# Approximate values from a learned model for possibly hypothetical materials

Ba₂IrFe₁₂ (P4/mmm, tetragonal) by ML-r2SCAN → figure of merit ρλ along the optimal transport axis 15.5 ×10⁻¹⁶ Ω m²
Y₂Ag₂In (Cmmm, orthorhombic) by ML-r2SCAN → figure of merit ρλ along the optimal transport axis 10.3 ×10⁻¹⁶ Ω m²
TbW₃B₂ (P6/mmm, hexagonal) by ML-r2SCAN → figure of merit ρλ along the optimal transport axis 10.7 ×10⁻¹⁶ Ω m²
Ca₂IrAgC (P4mm, tetragonal) by ML-r2SCAN → figure of merit ρλ along the optimal transport axis 8.9 ×10⁻¹⁶ Ω m²
Mg₂Ir₅CoLa₂ (P4/mbm, tetragonal) by ML-r2SCAN → figure of merit ρλ along the optimal transport axis 14.4 ×10⁻¹⁶ Ω m²
BiTe₂ (C2/m, monoclinic) by ML-r2SCAN+rVV10 → figure of merit ρλ along the optimal transport axis 236 ×10⁻¹⁶ Ω m²
NbPd₁₂Ga₃ (P4/mmm, tetragonal) by ML-r2SCAN → figure of merit ρλ along the optimal transport axis 15.9 ×10⁻¹⁶ Ω m²
Zn₂Ni₃Mo₅Pd₁₂Pt₁₈ (P6̄m2, hexagonal) by ML-r2SCAN → figure of merit ρλ along the optimal transport axis 12.6 ×10⁻¹⁶ Ω m²